Surrogate-model predictions (not simulated directly).

ML-r2SCAN+rVV10 gives amorphous Si71K21P8 oxide (remark: a learned potential made the glass) a Young's modulus of 43.4 GPa.
ML-r2SCAN+rVV10 with HSE06 band edges gives ML PtTe2 contacted by ZrTe2 (remark: this method failed a lab check) an electron barrier of 0.88 eV.
ML-r2SCANh predicts that Pd3V2S8 (Pbam) has a formation energy of -0.71 eV/atom.
ML-r2SCAN+rVV10 with HSE06 band edges gives P42/mnm SnO2(110) on P4/nmm LaCuOS(001) a valence offset (film less substrate) of -2.72 eV.